Machine-learning estimates for real and hypothetical materials (not calculations)

Q: What does ML-r2SCAN give for a dilute Ru impurity in Mn [I-43m]?
A: The dissolution energy from the elemental solute is -0.70 eV.